Please note that all values here are machine-learned estimates of the indicated method's results, not actual calculations or measurements. Some random noise has been added.

Modelling Au(111)/Si-ended X1 oxyorthosilicate-structured La2SiO5(010) with chlorine at 7.3 atoms per nm² between film and substrate (remark: not checked against measurements) with ML-estimated r²SCAN, one finds that the separation energy per unit area (after relaxation, impurity kept on the side that minimizes the energy) is 0.4 J m⁻².
At the ML-estimated HSE level, the cumulative binding energy for a monovacancy with three Bi substituted in its first shell in diamond cubic Si (Fd-3m) (remark: all defects neutral) is 5.5 eV.
ML-estimated HSE predicts the pair binding energy (isolated defects minus complex) for neutral defects for the Ni_Ge–F_i complex in rutile GeO2 (P4_2/mnm, #136) to be about 1.3 eV.
ML-estimated r²SCAN puts the separation energy per unit area (after relaxation, impurity kept on the side that minimizes the energy) for a film of Ce(111) on delafossite-structured PtCoO2(11-20) with boron at 1 monolayer coverage at the interface (remark: not checked against measurements) at 4.00 J m⁻².
Estimated interface segregation energy (referenced to the dopant inside the semiconductor, negative if the best interface site attracts it) for nitrogen substituting for Si placed at the Mo3Si-on-Si(111) interface (remark: an idealized interface) (ML-estimated r²SCAN): about -1.7 eV.
In this work, the interfacial work of separation for Al2O3(11-20) (corundum type) covered first with boron at 9.4 atoms per nm² and then with Cu(111) (remark: not checked against measurements) at the ML-estimated r²SCAN level is 0.9 J m⁻².
ML-estimated HSE trapping energy (energy released when the neutral cluster binds one more neutral interstitial) for the Ni_i defect bound to a complex of one vacancy and two P on adjoining lattice sites in α-Ge: 3.8 eV.
The ML-estimated r²SCAN number for the bulk-to-interface transfer energy (dopant energy at the best interface site minus that in the semiconductor) of ZrW2 on Si(100) with a single gold interstitial at the interface (remark: an idealized interface) is -3.0 eV.
For the Pd(001)/rock salt-structured TiN(001) interface after the addition of a sheet density of 9.8e14 titanium atoms per cm² (remark: this method has passed no lab check, and failed one on pairs that react), the relaxed separation energy per unit area expected from ML-estimated r2SCAN+rVV10 is 3.69 J m⁻².
ML-estimated r²SCAN puts the bulk-to-interface transfer energy (dopant energy at the best interface site minus that in the semiconductor) for gold at an interstitial site at the Nb3Pt/Si(110) interface (remark: an idealized interface) at -2.49 eV.
